ML-r²SCAN predicts that Ca$_{2}$CuSi$_{2}$ [No. 12] has a ħω_p of 3.1 eV.
ML-r²SCAN predicts that AlGa$_{2}$Sc$_{6}$ [No. 189] has a ħω_p of 2.6 eV.
ML-r²SCAN predicts that In$_{7}$Mg$_{4}$Ni [No. 164] has a ħω_p of 6.2 eV.
ML-r2SCAN, from the Fermi surface predicts that GePd$_{5}$ [No. 12] has a directionally averaged Drude plasma energy of 4.4 eV.
ML-r²SCAN predicts that Co$_{12}$Ga$_{11}$Mo$_{8}$Nb$_{4}$ [No. 12] has a ħω_p of 1.7 eV.
ML-r²SCAN gives Ag$_{7}$Ca$_{3}$Ga$_{4}$ [No. 12] a ħω_p of 4.2 eV.
ML-r²SCAN predicts that Co$_{3}$Pd$_{16}$Ru$_{3}$Sc$_{2}$Zn$_{9}$ [No. 156] has a ħω_p of 2.8 eV.
ML-r²SCAN predicts that Y3Ru2Cu [P4/mmm] has a ħω_p of 4.8 eV.